Properties predicted by machine learning for materials that may not exist (not simulated directly)

When Ta2S5 (C2/c, no. 15) is calculated with ML-r²SCAN, the elastic constant (C12) is 16 GPa.
When C14H18MgO12S2 (P-1, no. 2) is calculated with ML-r²SCAN, the r2SCAN gap without the coupling is 3.14 eV.
We ran ML-r2SCAN+U on BaAgCr2O8 (R-3, no. 148) (at 300 kelvin) and found that its frequency below which heat is carried (50%) is 43.2 cm-1.
We ran ML-r2SCAN+rVV10 with HSE06 band edges on La2O2Se (01-11)/CoCr2O4 (111) and found that its conduction offset (film less substrate) is -0.24 eV.
We ran ML-r2SCAN+rVV10 on Sr4Bi3 (I-43d, no. 220) and found that its reflectance (550 nm) is 33.8 %.
When Fm-3m SrF2(111) on I-42d CuAlSe2(110) is calculated with ML-r2SCAN+rVV10, the shortest distance across is 1.74 Å.
We ran ML-r2SCAN+U on TiRuF6 (P312, no. 149) and found that its universal anisotropy index is 4.2.
When Rh2CuB8O16 (P2_1/c, no. 14) is calculated with ML-r²SCAN, the Debye temperature of the mean phonon frequency is 1235 K.